Surrogate-model predictions

crystal & space group & case & functional & remark & result \\
\hline
monoclinic HfO2 & - & complex of lutetium on the hafnium site and an oxygen atom occupying a hafnium site & ML-predicted HSE06 & - & binding energy of the +1 complex 0.96 eV \\
α-Al2O3 & - & Be on the Al sublattice immediately neighbouring interstitial O & estimated HSE06 & shallow levels aren't counted & -1/-3 ionization level above the VBM 4.81 eV \\
3C-SiC & - & B on C's site next to Cl on C's site & surrogate HSE06 & - & Fermi-level-dependent binding energy at the valence band's top 0.65 eV \\
monoclinic ZrO2 & - & single Li interstitial and one Mn atom in place of a host Zr atom on neighbouring sites & ML-HSE06 & shallow levels aren't counted & transition level for +1/0 relative to the VBM 1.62 eV \\
diamond (C) & - & Ag-on-C substitution directly beside the Pd_C substitutional defect & ML-HSE06 & shallow levels aren't counted & location of ε(0/-1) above the valence band edge 2.08 eV \\
wurtzite GaN & P63mc & first-neighbour pair formed by an interstitial F atom and the Mn_i defect & ML-estimated HSE06 & shallow levels aren't counted & thermodynamic +1/0 level above the valence band 2.09 eV \\
HfZrO4 & Pc & 1NN complex of C substituting for O with Ba substituting for Hf, an ordered alloy & surrogate HSE06 & shallow levels aren't counted & distance of the 0/-2 level below the conduction band 2.11 eV \\